Estimates, from a fitted model

For each compound: ML-estimated fundamental gap [eV]; ML-estimated θ_D [K]; ML-estimated bulk modulus [GPa]; ML-estimated coefficient of thermal expansion [10⁻⁶/K]; ML-estimated highest zone-centre phonon frequency [THz]
Bi$_2$Se$_{2.2}$Te$_{0.8}$ (space group #166): 0.24, 176, 42, 14.4, 4.86
Cu$_{0.892}$Ga$_{5.0628}$B$_{0.4402}$Se$_{7.605}$: 2.06, 247, 50, 9.5, 15.2
Bi1.8Fe0.2Te1.8384S1.1306I0.01: 0.29, 159, 36, 15.3, 6.64
WSO0.01Se0.99: 1.80, 249, 57, 7.8, 13.2
KV$_{0.9}$P$_{0.1}$H$_2$O$_4$ (space group #122): 3.25, 335, 29, 26.0, 75.3
ClPN$_2$: 4.72, 276, 16, 27.7, 41.8
Sr$_5$VCo$_3$O$_{12}$: 1.31, 400, 110, 11.7, 23.3
La(AgS)$_3$: 1.89, 203, 55, 14.3, 8.51